Surrogate-model predictions

Task: estimate the ML-r2SCAN+rVV10 result for Fm-3m CaF2(111) on R-3m NaLuS2(10-14).
Answer: work of separation 0.5 J m-2

Task: estimate the ML-r2SCAN+rVV10 result for P-3m1 Ti2O(0001) on P63/mcm Zr5Si3(0001).
Answer: work of separation 4.1 J m-2

Q: What does ML-r2SCAN+rVV10 give for I41/a SrMoO4(101) with a P6/mmm SrPd5(10-10) overlayer (remark: this method failed a lab check: work of separation)?
A: The work of separation is 0.9 J m-2.

Q: What does ML-r2SCAN+rVV10 give for I4/mcm Ta2B(001) on Pa-3 PtP2(100) (remark: this method failed a lab check: work of separation)?
A: The work of separation is 4.2 J m-2.

Task: estimate the ML-r2SCAN+rVV10 result for R3m MoS2(0001) with an I4/mmm NbGa3(001) overlayer (remark: this method failed a lab check: work of separation).
Answer: work of separation 0.8 J m-2

Task: estimate the ML-r2SCAN+rVV10 result for Pm-3n Mo3Ga(100) on I-42d SiO2(100) (remark: this method failed a lab check: work of separation).
Answer: work of separation 2.3 J m-2

Task: estimate the ML-r2SCAN+rVV10 result for Pm-3m Ni3Si(111) with an Im-3m V(111) overlayer.
Answer: work of separation 4.3 J m-2

Task: estimate the ML-r2SCAN+rVV10 result for Pbcn Mo2C(010) on P63/m AcCl3(10-10) (remark: this method failed a lab check: work of separation).
Answer: work of separation 1.2 J m-2

Task: estimate the ML-r2SCAN+rVV10 result for P41212 SiO2(001) with a Fm-3m ZrN(100) overlayer (remark: this method failed a lab check: work of separation).
Answer: work of separation 2 J m-2

Task: estimate the ML-r2SCAN+rVV10 result for P213 CoSi(100) with a P63/mmc Tm(0001) overlayer.
Answer: work of separation 3.9 J m-2

Q: What does ML-r2SCAN+rVV10 give for Pm-3m TmMg(110) with a Fd-3m LaPt2(111) overlayer?
A: The work of separation is 2.7 J m-2.

Q: What does ML-r2SCAN+rVV10 give for P63/mmc BN(0001) with a P6/mmm AlB2(10-11) overlayer (remark: this method failed a lab check: work of separation)?
A: The work of separation is 0.3 J m-2.

Q: What does ML-r2SCAN+rVV10 give for R-3m KYS2(0001) with a Cccm SrGa2Te4(110) overlayer?
A: The work of separation is 0.4 J m-2.

Task: estimate the ML-r2SCAN+rVV10 result for P63mc MoN(10-10) on P4/mmm TiAl(110).
Answer: work of separation 4 J m-2

Q: What does ML-r2SCAN+rVV10 give for Fm-3m Cu(110) on P42/mnm MnF2(110) (remark: this method failed a lab check: work of separation)?
A: The work of separation is 0.8 J m-2.

Q: What does ML-r2SCAN+rVV10 give for P-62m NaO(10-10) with a Cc Ga2Se3(010) overlayer?
A: The work of separation is 1.1 J m-2.